Crystal  Space group  Theory  E_vac − E_VBM [eV]
cubic double perovskite Ba2BiSbO6(311) slab  -  ML-r2SCAN  4.2
Tl4SnS4(10-1) slab  P2_1/c  ML-r2SCAN  4.9
Ba4Nb2TeO12(01-18) slab  R3m  ML-r2SCAN  5.4
Rb2LiInF6(100) slab  Fm-3m  ML-r2SCAN  7.1